Machine-learning estimates, not calculations

wurtzite GaN, Ge on Ga's site next to interstitial Fe by ML-estimated HSE06 (remark: shallow levels aren't counted) → ε(+2/+1) referenced to the valence band edge 2.11 eV
4H-SiC, B_Si-N_i complex by ML-HSE06 (remark: shallow levels aren't counted) → location of ε(+2/+1) above the valence band edge 0.27 eV
HfO2 (space group Pca21), complex of substitutional rhenium on the hafnium sublattice and tungsten replacing a hafnium atom by estimated HSE06 → energy lowering upon pairing, Re_Hf(-2) + W_Hf(-3) → Re_Hf–W_Hf(-5) 0 eV
Al2O3, Te interstitial with charge +4, corundum by surrogate r2SCAN → kinetic barrier to long-range diffusion 3.55 eV
c-Si, substitutional Ti on the Si sublattice next to interstitial F by ML-predicted HSE06 → fixed-charge binding energy (q = +1) 0.64 eV